* tetragonal Ca3MnTe4 (P-4m2): ML-r2SCAN+rVV10 hole mass 2.98 m_e
* cubic Li6PdF8 (Fm-3m): ML-DFT-r2SCAN hole mass 5.9 m_e
* triclinic SrCaYBiO6 (P-1): ML-r2SCAN+rVV10 hole mass 4.0 m_e
* monoclinic Ti4Au7F23 (Cm): ML-r2SCAN+rVV10 hole mass 7.9 m_e
* monoclinic K3Ca2NbSe6 (C2/m): ML-r2SCAN+rVV10 hole mass 1.00 m_e
* tetragonal Na2SrZrF8 (I-4): ML-DFT-r2SCAN hole mass 14.1 m_e
* monoclinic Rb2SnXeBr4F5 (C2/m): ML-r2SCAN+rVV10 hole mass 4.8 m_e
* cubic K4LaNp3O12 (Im-3m): ML-DFT-r2SCAN hole mass 14.7 m_e